Surrogate-model predictions (not first-principles results).

Task: estimate the ML-r²SCAN result for Ti2NbN4 in P-3m1.
Answer: predicted band gap 0.00 eV

Task: estimate the ML-r²SCAN result for AlLiC in P63mc.
Answer: predicted band gap 2.11 eV

Q: What does ML-r2SCAN+U+rVV10 give for Sr2FeCrO5 in P-6m2?
A: The predicted band gap is 1.53 eV.

Task: estimate the ML-r2SCAN+rVV10 result for NbAgK2S4 in Fddd.
Answer: predicted band gap 2.35 eV